Properties predicted by machine learning for possibly hypothetical materials

When Ga4CdSrB4O14 in Pc, #7 is calculated with ML-DFT (r2SCAN), the effective mass of holes is 11.9 m₀.

We ran ML-HSE06+D3 on arsenic trifluoride (AsF3) in P63mc, #186 and found that its estimated electronic band gap is 7.01 eV.

We ran ML-DFT (r2SCAN) on Al/Pd site exchange in ordered ZrPd2Ga0.5Al0.5 in P-3m1, #164 (charge: 0) and found that its formation energy of a close antisite pair is 1.13 eV.

We ran ML-r2SCAN+U on V and Ca on each other's sites in CaV3S8 in P41 (charge: 0) and found that its formation energy of a close antisite pair is 1.55 eV.

When amorphous SiO2/HfO2 with an oxide layer of 75% Th and 25% Mo is calculated with ML-DFT (r2SCAN) (remark: a learned potential made the glass; this method failed a lab check; the HfO2 is largely crystalline), the ΔV_th is -0.314 V.

We ran ML-DFT (r2SCAN) on the (100) surface plane of AlRh5Mn6 in Cmmm, #65 and found that its electron work function is 4.45 eV.

We ran ML-r2SCAN+rVV10 on ReTlNaCl6 in P-31c, #163 and found that its effective mass of holes is 3.3 m₀.

When S/Na site exchange in Na2P2S6 in P21/m, #11 (charge: 0) is calculated with ML-r2SCAN+rVV10, the formation energy of a close antisite pair is 2.21 eV.

When amorphous Al0.45Zr0.33Hf0.22OxNy (N/(N+O) = 0.29) is calculated with ML-r2SCAN+rVV10 (remark: a learned potential made the glass), the Young's modulus is 156 GPa.

When In2Ag5Sn in I4/mmm, #139 is calculated with ML-DFT (r2SCAN), the rigidity modulus is 16.1 GPa.

We ran ML-r2SCAN+rVV10 with HSE06 band edges on C40 NbGe2(0001)/tetragonal InGaSb2(100) [zincblende (110)] (remark: this method failed a lab check) and found that its barrier height Φ_Bn is -0.05 eV.

We ran ML-DFT (r2SCAN) on Ga2PbS4 in Pnma, #62 and found that its static ε_r is 34.4.